ML-r2SCAN+rVV10 gives monoclinic Cd2Se3W (space group Pc) an estimated energy band gap of 0.12 eV.

ML-r2SCAN predicts that Ba5In4Te4S7 (space group Imm2) has an estimated energy band gap of 1.75 eV.

ML-r2SCAN+rVV10 with HSE06 band edges gives B-type pentoxide-type Nb2O5(110) covered by TiAl(101) an n-SBH of 0.30 eV.

ML-r2SCAN+rVV10 gives Li2SrSnSe4 (space group I-42m) a mean linear CTE at 300 K of 18.3 ppm/K.